ML estimates for possibly hypothetical materials (not simulated directly):

Mg2HfTe (P4/mmm, No. 123); ML-r2SCAN; estimated band gap 0.00 eV
ZnGeSiO5 (I-4m2, No. 119); ML-r2SCAN; estimated band gap 3.53 eV
SrCuF4 (I4_1/a, No. 88); ML-r2SCAN+U; estimated band gap 3.30 eV
Sr2C3F10 (R-3m, No. 166); ML-r2SCAN+U; estimated band gap 6.33 eV
Ca3Pd2RhF15 (Cm); ML-r2SCAN; estimated band gap 0.70 eV
HfSi2O6 (Pbcn, No. 60); ML-r2SCAN; estimated band gap 5.73 eV
Pd7P (P-6m2, No. 187); ML-r2SCAN; estimated band gap 0.00 eV
RhCu4ZnI (P4/mmm, No. 123); ML-r2SCAN; estimated band gap 0.00 eV
Rb2Ta4Ga2O13 (R3m); ML-r2SCAN; estimated band gap 2.13 eV
ZnAlSbSe (Pmn2_1, No. 31); ML-r2SCAN; estimated band gap 1.37 eV
CoOsVS6 (P42nm); ML-r2SCAN; estimated band gap 0.00 eV
CuCo2Ru2 (P2/m, No. 10); ML-r2SCAN+rVV10; estimated band gap 0.00 eV
MgCdP2S6 (C2); ML-r2SCAN+rVV10; estimated band gap 2.86 eV
Ta2Pd9Zn (P4/mmm, No. 123); ML-r2SCAN; estimated band gap 0.00 eV
Na6Sr5Li4Ag10As10 (P1, No. 1); ML-r2SCAN; estimated band gap 0.29 eV
Y5Al12Si2Pd6Ru4 (R-3m, No. 166); ML-r2SCAN; estimated band gap 0.00 eV